Surrogate-model predictions

{"compound": "P42/mnm TaO2(100) on Pm-3m Pd3Sn(100)", "method": "ML-estimated r2SCAN+rVV10", "work of separation W_sep [J m-2]": 1.64}
{"compound": "P4/nmm AgLaOS(001) on P4mm BaTiO3(110)", "method": "ML-estimated r2SCAN+rVV10", "work of separation W_sep [J m-2]": 0.69}
{"compound": "I4/mcm Fe2B(001) on Pm-3n Mo3Ge(100)", "method": "ML-estimated r2SCAN+rVV10", "work of separation W_sep [J m-2]": 4.73}
{"compound": "tetragonal hafnium dihydride (101)/rutile ruthenium dioxide (101) junction", "method": "ML-estimated r2SCAN+rVV10", "work of separation W_sep [J m-2]": 3.88}
{"compound": "C15 ZrW₂(110)/tetragonal Ga₂AsP(100) [zincblende (110)] junction", "method": "ML-estimated r2SCAN+rVV10", "remark": "this method failed a lab check: work of separation", "work of separation W_sep [J m-2]": 3.64}
{"compound": "anti-PbCl2-type cesium sulfide (001)/orthorhombic SrCaSn(001) junction", "method": "ML-estimated r2SCAN+rVV10", "work of separation W_sep [J m-2]": 0.94}
{"compound": "hexagonal cadmium(101̄0)/B2 TiTc(110) junction", "method": "ML-estimated r2SCAN+rVV10", "work of separation W_sep [J m-2]": 2.47}
{"compound": "cubic ruthenium aluminide (100)/pyrite-type palladium diarsenide (110) junction", "method": "ML-estimated r2SCAN+rVV10", "work of separation W_sep [J m-2]": 4.15}
{"compound": "Pm-3m MgAu(100) on Fm-3m RbI(100)", "method": "ML-estimated r2SCAN+rVV10", "remark": "this method failed a lab check: work of separation", "work of separation W_sep [J m-2]": 0.44}
{"compound": "orthorhombic barium metaplumbate (110)/orthorhombic TcP₃(100) junction", "method": "ML-estimated r2SCAN+rVV10", "work of separation W_sep [J m-2]": 2.34}
{"compound": "cubic indium phosphide (110)/cubic rubidium oxide (110) junction", "method": "ML-estimated r2SCAN+rVV10", "work of separation W_sep [J m-2]": 0.96}
{"compound": "cubic titanium nitride (100)/cubic cesium chloride (100) junction", "method": "ML-estimated r2SCAN+rVV10", "remark": "this method failed a lab check: work of separation", "work of separation W_sep [J m-2]": 0.44}
{"compound": "tetragonal zirconium trialuminide (001)/monoclinic cobalt monogermanide (001) junction", "method": "ML-estimated r2SCAN+rVV10", "work of separation W_sep [J m-2]": 4.03}
{"compound": "bcc lithium(100)/L12 CuAu₃(111) junction", "method": "ML-estimated r2SCAN+rVV10", "work of separation W_sep [J m-2]": 2.3}
{"compound": "tetragonal barium titanate (100)/cubic aluminum arsenide (110) junction", "method": "ML-estimated r2SCAN+rVV10", "work of separation W_sep [J m-2]": 0.97}
{"compound": "rhombohedral arsenic(0001)/rock-salt sodium iodide (100) junction", "method": "ML-estimated r2SCAN+rVV10", "remark": "this method failed a lab check: work of separation", "work of separation W_sep [J m-2]": 0.23}
{"compound": "anti-ThCr2Si2-type Gd₂BiO₂(101)/rhombohedral potassium lutetium sulfide (0001) junction", "method": "ML-estimated r2SCAN+rVV10", "remark": "this method failed a lab check: work of separation", "work of separation W_sep [J m-2]": 0.9}
{"compound": "Fm-3m Cu(111) on R-3m RbHoSe2(0001)", "method": "ML-estimated r2SCAN+rVV10", "remark": "this method failed a lab check: work of separation", "work of separation W_sep [J m-2]": 0.34}
{"compound": "cubic scandium fluoride (100)/orthorhombic strontium bismuth tantalate (100) junction", "method": "ML-estimated r2SCAN+rVV10", "work of separation W_sep [J m-2]": 1.46}
{"compound": "antimony(0001) on a zinc tungstate (010) substrate", "method": "ML-estimated r2SCAN+rVV10", "remark": "this method failed a lab check: a work of adhesion's change between two substrates", "work of separation W_sep [J m-2]": 0.3}
{"compound": "niobium(110) on a C49-type titanium disilicide (111) substrate", "method": "ML-estimated r2SCAN+rVV10", "remark": "this method has passed no lab check, and failed one on pairs that react", "work of separation W_sep [J m-2]": 3.67}
{"compound": "monoclinic zirconium tritelluride (001)/hexagonal AuSn(101̄0) junction", "method": "ML-estimated r2SCAN+rVV10", "work of separation W_sep [J m-2]": 0.57}
{"compound": "Pm-3m MgAu(111) on P63/mmc Pt2Si3(0001)", "method": "ML-estimated r2SCAN+rVV10", "work of separation W_sep [J m-2]": 2.14}
{"compound": "hexagonal hafnium diboride (101̄1)/hexagonal Hf₅Si₃(101̄0) junction", "method": "ML-estimated r2SCAN+rVV10", "work of separation W_sep [J m-2]": 4.26}
{"compound": "Pm-3n V3Sn(110) on Cmcm InI(010)", "method": "ML-estimated r2SCAN+rVV10", "remark": "this method failed a lab check: work of separation", "work of separation W_sep [J m-2]": 1.89}
{"compound": "fcc platinum(110)/rhombohedral arsenic(0001) junction", "method": "ML-estimated r2SCAN+rVV10", "work of separation W_sep [J m-2]": 2.31}
{"compound": "cubic SrPd₂(100)/monoclinic zirconium triselenide (001) junction", "method": "ML-estimated r2SCAN+rVV10", "remark": "this method failed a lab check: work of separation", "work of separation W_sep [J m-2]": 1.38}
{"compound": "NiAs-type rhodium monotelluride (101̄0)/cubic TiRu(110) junction", "method": "ML-estimated r2SCAN+rVV10", "work of separation W_sep [J m-2]": 2.94}
{"compound": "tungsten(110) on a lithium phosphate (010) substrate", "method": "ML-estimated r2SCAN+rVV10", "remark": "this method failed a lab check: a work of adhesion's change between two substrates", "work of separation W_sep [J m-2]": 0.69}
{"compound": "fcc gold(100)/trigonal MgAl₂C₂(101̄1) junction", "method": "ML-estimated r2SCAN+rVV10", "remark": "this method failed a lab check: work of separation", "work of separation W_sep [J m-2]": 1.87}
{"compound": "trigonal MgO₂H₂(0001)/cubic aluminum arsenide (111)A junction", "method": "ML-estimated r2SCAN+rVV10", "work of separation W_sep [J m-2]": 0.4}
{"compound": "cubic Nb₃Pt(111)/hcp osmium(0001) junction", "method": "ML-estimated r2SCAN+rVV10", "work of separation W_sep [J m-2]": 5.16}